Crystal	Symmetry	System	Functional	Formation energy of a pair of neighbouring anti-site defects [eV]
PdCo$_{3}$	#194	Co_Pd–Pd_Co double antisite, charge: 0	ML-r2SCAN	0.16
InSc$_{3}$N$_{4}$	#8	Sc_In–In_Sc double antisite, charge: 0	ML-r2SCAN	-0.39
Cu$_{3}$MgRh$_{2}$O$_{6}$	#12	Mg_Cu–Cu_Mg double antisite, charge: 0	ML-r2SCAN	1.50
SrPd$_{2}$Ga$_{2}$	#129	Ga_Pd–Pd_Ga double antisite, charge: 0	ML-r2SCAN	0.78